Values estimated by a neural network for known or invented materials (not calculations)

[ML-r2SCAN] InFe5GePd4 (Pnma): imaginary part of the dielectric constant at a wavelength of 633 nm = 19
[ML-r2SCAN] intermetallic HoMnFe2 (R-3m): imaginary part of the dielectric constant at a wavelength of 633 nm = 21
[ML-r2SCAN] Y3MnGa2Si6Pd3 (I-42m): imaginary part of the dielectric constant at a wavelength of 633 nm = 21
[ML-r2SCAN] calcium rhodium germanide Ca3Rh4Ge4 (Pmma): imaginary part of the dielectric constant at a wavelength of 633 nm = 16
[ML-r2SCAN] Mo6SiSb (Pm-3): imaginary part of the dielectric constant at a wavelength of 633 nm = 35
[ML-r2SCAN] La2AsN (P4/mmm): imaginary part of the dielectric constant at a wavelength of 633 nm = 6
[ML-r2SCAN] intermetallic Ce2Au3ZnIn4 (P-4m2): imaginary part of the dielectric constant at a wavelength of 633 nm = 17
[ML-r2SCAN] SiAg2PbAu5 (P-62m): imaginary part of the dielectric constant at a wavelength of 633 nm = 20
[ML-r2SCAN] intermetallic In2NiAl3 (P3m1): imaginary part of the dielectric constant at a wavelength of 633 nm = 32
[ML-r2SCAN] lanthanum rhodium palladium phosphide LaRhPdP (Cmcm): imaginary part of the dielectric constant at a wavelength of 633 nm = 15
[ML-r2SCAN] intermetallic Ti4CoNi (F-43m): imaginary part of the dielectric constant at a wavelength of 633 nm = 26
[ML-r2SCAN] intermetallic Mg3Au3Al2 (P63/mcm): imaginary part of the dielectric constant at a wavelength of 633 nm = 22
[ML-r2SCAN] intermetallic LaYPt2Ga2 (P-3m1): imaginary part of the dielectric constant at a wavelength of 633 nm = 10
[ML-r2SCAN] Y2NiRu (Amm2): imaginary part of the dielectric constant at a wavelength of 633 nm = 24
[ML-r2SCAN] intermetallic Sr2IrAl3 (P63/mmc): imaginary part of the dielectric constant at a wavelength of 633 nm = 17
[ML-r2SCAN] intermetallic MgPtCuIr (F-43m): imaginary part of the dielectric constant at a wavelength of 633 nm = 18